However they are worded, all statements below give machine-learned estimates of the named method's results, not calculations or measurements. Some random noise has been added.

Here the association energy (positive if bound) for neutral pair from neutral constituents for As on N's site next to Fe on B's site in h-BN (P63/mmc) is given by ML-predicted hybrid DFT (HSE06) as 2.2 eV.
In this work, the segregation energy (energy change on moving the dopant from inside the semiconductor to its most stable interface site) for the Dy₀.₆Hf₀.₄O₁.₇/SiGe₃(001) heterointerface hosting the Sb_Si substitutional defect (remark: an idealized interface; a learned potential made the glass) at the ML-predicted DFT (r2SCAN) level is -0.5 eV.
For a pair made of a vacant indium site and sodium incorporated on the indium sublattice in bixbyite diindium trioxide, ML-predicted hybrid DFT (HSE06) gives the E$_{bind}$ (isolated defects minus complex) for neutral defects as about 0.2 eV.
ML-predicted r2SCAN+rVV10 | a film of Cr(110) on SrF₂(111) with an amount of sulfur equivalent to 3/4 ML at the interface (remark: this method failed a lab check: a work of adhesion's change between two substrates) | separation energy per unit area (after relaxation, impurity kept on the side that minimizes the energy) | about 0.3 J/m²
With ML-predicted DFT (r2SCAN), the solute segregation energy (energy with the dopant at its preferred interface site less that with it in the semiconductor) for beryllium occupying one Ge site at an interface site in the Hf₅Si₃/Ge(110) stack (remark: an idealized interface) is about -1.48 eV.
If you need the binding energy of the complex (neutral pair from neutral constituents, > 0 is attractive) for La on Si's site next to interstitial Cu in zinc-blende SiGe (F-43m, an ordered alloy), ML-predicted hybrid DFT (HSE06) gives 2.07 eV.
Note on Nb(110) on MgTiO₃(10-14) with an amount of carbon equivalent to 1/3 ML where the two meet (remark: not checked against measurements): work of separation after relaxation with ML-predicted DFT (r2SCAN) is 1.5 J/m².
